Predictions of a model fitted to DFT for known or invented materials (not first-principles results)

ML-r²SCAN+rVV10 with HSE06 band edges run on P4/mmm FePt(100) on Pmc21 AlInN2(100) [wurtzite (11-20)] (remark: this method failed a lab check) finished: electron barrier = 0.79 eV
ML-r²SCAN+rVV10 with HSE06 band edges run on Mo₂C (010) [Pbcn]/Cu₂CdSnTe₄ (001) [I-42m] (remark: this method failed a lab check) finished: electron barrier = 0.28 eV
ML-r²SCAN+rVV10 with HSE06 band edges run on P42/mnm RuO2(100) on C2/m HgCdO2(11-1) (remark: this method failed a lab check) finished: electron barrier = 0.36 eV
ML-r²SCAN+rVV10 with HSE06 band edges run on RhSi (110) [P2₁3]/Y₃Al₅O₁₂ (100) [Ia-3d] (remark: this method failed a lab check) finished: electron barrier = 2.10 eV